Predictions of a model fitted to DFT:

ML-r2SCAN+rVV10 run on amorphous Al53Ge26Si17B4 oxide (remark: a learned potential made the glass) finished: Young's modulus of elasticity = 100 GPa
ML-r2SCAN+rVV10 run on Hf0.74Y0.14Si0.12O1.089N0.561 glass (remark: a learned potential made the glass) finished: Young's modulus of elasticity = 148 GPa
ML-r²SCAN run on amorphous Y55P18Hf14Zr13 (remark: a learned potential made the glass; the modulus is about 15% above a fully relaxed glass's) finished: Young's modulus of elasticity = 64 GPa
ML-r²SCAN run on non-crystalline Ni56W39Al5 (remark: a learned potential made the glass; the modulus is about 15% above a fully relaxed glass's) finished: Young's modulus of elasticity = 175 GPa
ML-r2SCAN+rVV10 run on 36.1Nb2O5–63.9SrO glass (mol%) (remark: a learned potential made the glass) finished: Young's modulus of elasticity = 59 GPa
ML-r2SCAN+rVV10 run on 49.2WO3–39.1SrO–11.7B2O3 glass (mol%) (remark: a learned potential made the glass) finished: Young's modulus of elasticity = 39.6 GPa
ML-r2SCAN+rVV10 run on Ge24Mg44S21Se11 glass (remark: a learned potential made the glass) finished: Young's modulus of elasticity = 60 GPa
ML-r2SCAN+rVV10 run on 40.8Nb2O5–59.2HfO2 glass (mol%) (remark: a learned potential made the glass) finished: Young's modulus of elasticity = 94 GPa
ML-r2SCAN+rVV10 run on amorphous Si88O12 at 2.453 g/cm³ (remark: a learned potential made the glass) finished: Young's modulus of elasticity = 119 GPa
ML-r2SCAN+rVV10 run on As48Ti10S42 glass (remark: a learned potential made the glass) finished: Young's modulus of elasticity = 23.6 GPa
ML-r2SCAN+rVV10 run on As14Te58Se28 glass (remark: a learned potential made the glass) finished: Young's modulus of elasticity = 17.7 GPa
ML-r2SCAN+rVV10 run on Si18Se67S15 glass (remark: a learned potential made the glass) finished: Young's modulus of elasticity = 11.1 GPa
ML-r2SCAN+rVV10 run on 59.4SiO2–29La2O3–11.6TiO2 glass (mol%) (remark: a learned potential made the glass) finished: Young's modulus of elasticity = 77 GPa
ML-r2SCAN+rVV10 run on 66.7TiO2–14.9Al2O3–18.4SiO2 glass (mol%) (remark: a learned potential made the glass) finished: Young's modulus of elasticity = 116 GPa
ML-r2SCAN+rVV10 run on W26Sb16Se58 glass (remark: a learned potential made the glass) finished: Young's modulus of elasticity = 36.8 GPa
ML-r2SCAN+rVV10 run on amorphous Si63Ni37 oxynitride with 32% N (remark: a learned potential made the glass) finished: Young's modulus of elasticity = 113 GPa
ML-r2SCAN+rVV10 run on 85.1ZnO–12.3GeO2–2.6In2O3 glass (mol%) (remark: a learned potential made the glass) finished: Young's modulus of elasticity = 88 GPa
ML-r2SCAN+rVV10 run on 69.3SiO2–18.3La2O3–12.4Al2O3 glass (mol%) (remark: a learned potential made the glass) finished: Young's modulus of elasticity = 77 GPa
ML-r2SCAN+rVV10 run on 37.9Al2O3–37.2SiO2–24.8CaO glass (mol%) (remark: a learned potential made the glass) finished: Young's modulus of elasticity = 97 GPa
ML-r2SCAN+rVV10 run on amorphous In44Ag30Sn13B13 oxide (remark: a learned potential made the glass) finished: Young's modulus of elasticity = 86 GPa
ML-r2SCAN+rVV10 run on Ga29In4Se67 glass (remark: a learned potential made the glass) finished: Young's modulus of elasticity = 27.9 GPa
ML-r²SCAN run on B66P27Fe7 glass (remark: a learned potential made the glass; the modulus is about 15% above a fully relaxed glass's) finished: Young's modulus of elasticity = 175 GPa
ML-r2SCAN+rVV10 run on 86.4SiO2–11.4Y2O3–2.3Lu2O3 glass (mol%) (remark: a learned potential made the glass) finished: Young's modulus of elasticity = 74 GPa
ML-r2SCAN+rVV10 run on 66Ga2O3–34Y2O3 glass (mol%) (remark: a learned potential made the glass) finished: Young's modulus of elasticity = 110 GPa